Estimated by a model fitted to DFT

surrogate HSE06 gives Ge on C's site next to Pd on C's site in 3C-SiC a fixed-charge binding energy for Ge_C(0) + Pd_C(-1) → Ge_C–Pd_C(-1) of 0.08 eV.
surrogate HSE06 predicts that the Si_O-H_i complex in monoclinic HfO2 has a binding energy (positive if they attract) (between neutral defects) of 3.45 eV.
surrogate HSE06 gives a nearest-neighbor pair of a Cu interstitial and Sc substituting for Si in alpha-quartz SiO2 (space group P3221) a binding energy (positive if they attract) (Sc_Si(-1) + Cu_i(+1) → Sc_Si–Cu_i(0)) of 1.56 eV.
ML-estimated HSE06 predicts that the Be_i-Na_i complex in wurtzite AlN (space group P63mc) has a charge-conserving binding energy for Be_i(0) + Na_i(-1) → Be_i–Na_i(-1) of 0.79 eV.